{"formula": "W(110) on Si2N2O(010) (sinoite structure)", "xc": "ML-r²SCAN+rVV10 with HSE06 band edges", "electron barrier [eV]": 3.89}